Approximate values from a learned model for real and hypothetical materials:

formula  symmetry  case  functional  lattice contribution to the thermal conductivity with 100 nm grains [W m⁻¹ K⁻¹]
CaYCuFeO5  P4mm, no. 99  temp. 300 K  ML-r2SCAN+U  3.96
Ba3Sc2MoO9  P-3m1  at 300 K  ML-r2SCAN  3.47
BaSrSn  Pnma  at 300 K  ML-r2SCAN  0.85
AgCuSc2Se4  P-6m2, no. 187  temp. 300 K  ML-r2SCAN  1.33
AgScPbS4  Imma, no. 74  temp. 300 K  ML-r2SCAN  1.33
Cd2GeP4  Pnma, no. 62  temp. 300 K  ML-r2SCAN  2.21
α-SrCr2O4  -  temp. 300 K  ML-r2SCAN+U  10.5
K2MgV2O7  P4_2/mnm, no. 136  temp. 300 K  ML-r2SCAN  0.99